Machine-learning estimates for real and hypothetical materials (not first-principles results):

## a-SnO2–In2O3–MgO–ZrO2 (51.2 mol% SnO2, 22 mol% In2O3, 13.4 mol% MgO, 13.4 mol% ZrO2)
ML-r2SCAN+rVV10 results
remark: a learned potential made the glass
density: 6.30 g/cm³

## a-SnO2-In2O3-Ga2O3 (molar ratio 62.1:23.4:14.5)
ML-r2SCAN+rVV10 results
remark: a learned potential made the glass
formation energy: -1.81 eV/atom

## orthorhombic AlSi (Cmcm)
ML-PBEsol + spin-orbit coupling results
phonon-limited resistivity at 300 K: 9.6 μΩ cm

## ZrNi2Ga on c-BN(110)
ML-r2SCAN with HSE06 band edges results
remark: this method failed a lab check
electron barrier: 2.83 eV

## monoclinic KNF5 (C2/m)
ML-r2SCAN+rVV10 results
estimated band gap: 2.44 eV

## tetragonal Mn4Co4As3Pt4F (P4/mmm)
ML-r2SCAN results
estimated band gap: 0.00 eV

## Pb2TiO4 (Pnma), O vacancy, in the growth that favours it most
ML-r2SCAN with HSE06 band edges results
remark: further charges may be stable
formation energy with Fermi level in mid gap: 0.95 eV

## yttrium aluminium monoclinic (Al2Y4O9), neutral O monovacancy, μ_O at the O-rich limit
ML-HSE06 results
formation energy: 6.30 eV

## LiZn4H5(GaH4)4 (I-4)
ML-r2SCAN results
estimated band gap: 4.46 eV

## Ag2MnO3 (P212121)
ML-r2SCAN results
estimated band gap: 0.69 eV

## KxNa1−xNbO3 (x = 0.5)/SrxPb1−xTiO3 (x = 0.5) heterojunction on a (001) YIn0.75Lu0.25O3 substrate
an ML model of a dielectric-dependent hybrid + spin-orbit coupling results
remark: this method failed a lab check
hole barrier from the first layer into the second: -0.76 eV

## rhombohedral YTlSe2 (R-3m)
ML-r2SCAN+rVV10 results
shear modulus: 26.8 GPa

## rhombohedral Sn2CdAs2 (R3m), (As_Cd + Cd_As) defect complex, charge: 0
ML-r2SCAN results
energy to exchange two nearby atoms: 1.27 eV

## amorphous Co56H23C17N4 at 2.065 g/cm³
ML-r2SCAN+rVV10 results
remark: a learned potential made the glass
formation energy: 0.33 eV/atom

## a-ZnO–SnO2–SiO2 (55 mol% ZnO, 26 mol% SnO2, 19 mol% SiO2)
ML-r2SCAN+rVV10 results
remark: a learned potential made the glass
Young's modulus: 99 GPa

## monoclinic NbBr4 (C2/m), (001) surface plane
ML-r2SCAN+rVV10 results
surface energy: 0.13 J/m²

## Co66B21Ta13 metallic glass
ML-r2SCAN results
remark: a learned potential made the glass
density: 10.25 g/cm³

## monoclinic Cu3Ge2AsTe4 (Cm), (20-1) surface plane
ML-r2SCAN results
surface energy: 0.38 J/m²

## trigonal Al6Pt3Ni (P-3m1)
ML-r2SCAN results
plasma frequency: 5.79 eV

## a-SiO2/a-HfO2 interface with Pr–Ag oxide interlayer (cation ratio 75:25)
ML-r2SCAN results
remark: a learned potential made the glass; this method failed a lab check; the HfO2 is largely crystalline
threshold shift: -0.795 V

## a-Fe51Si36P13
ML-r2SCAN results
remark: a learned potential made the glass
formation energy: -0.07 eV/atom

## Re-doped Pd at 800 K
ML-r2SCAN results
free energy of segregation to grain boundaries: -0.16 eV

## Cr3Ge/N-terminated diamond(001) metal-semiconductor junction
ML-r2SCAN with HSE06 band edges results
remark: this method failed a lab check
electron barrier: 3.19 eV

## tetragonal LaSb4Rh5 (P4/mmm)
ML-PBEsol results
phonon-limited resistivity at 300 K: 42.9 μΩ cm

## tetragonal CdLa2O4 (I4/mmm)
ML-r2SCAN results
bulk modulus: 131 GPa

## P63/mmc Nb2AlC(0001)/Fm-3m K2SiF6(111) interface
ML-r2SCAN+rVV10 with HSE06 band edges results
remark: this method failed a lab check
electron barrier: 4.20 eV

## cubic TlZn (Pm-3m)
ML-PBEsol + spin-orbit coupling results
phonon-limited resistivity at 300 K: 12.5 μΩ cm

## tetragonal Sc4AsSe4 (I4/m), neutral Se monovacancy, μ_Se at the Se-rich limit
ML-r2SCAN results
formation energy: 4.32 eV

## SrBiMgSbO6 (R3), (10-14) surface, from the bulk band edges
ML-r2SCAN results
ionization energy: 6.49 eV

## a-ZrO2 with a La3Ni overlayer
ML-r2SCAN results
remark: a learned potential made the glass; this method failed a lab check
effective work function: 3.58 eV

## GaAs/ZnS1−xTex (x = 0.75) heterojunction on a (110) InP substrate
ML-HSE06 + spin-orbit coupling results
remark: this method failed a lab check
electron barrier from the first layer into the second: 0.88 eV

## tetragonal Zr4PdCo2 (I4/mmm), Zr_i migration, path: the easiest
ML-r2SCAN on a learned potential's paths results
migration barrier: 0.68 eV